Machine-learning estimates, not calculations

Task: estimate the ML-r2SCAN+rVV10 result for an A15 Nb₃Au(100)/orthorhombic BaZnOS(010) stack (remark: this method failed a lab check: work of separation).
Answer: work of separation 1.2 J/m²